Estimates for ideal, clean interfaces

Compound & Method & Work of separation (WoS) [J/m^2] \\
\hline
CaS(100) [Fm$\bar{3}$m] covered by LaAsTe(001) [Pnma] & ML-estimated r2SCAN+rVV10 & 0.83 \\